Machine-learning estimates for real and hypothetical materials.

ML-r2SCAN meta-GGA run on monoclinic Al1 Mo1 Nb1 Ti1 (P2_1/c) finished: predicted band gap = 0.00 eV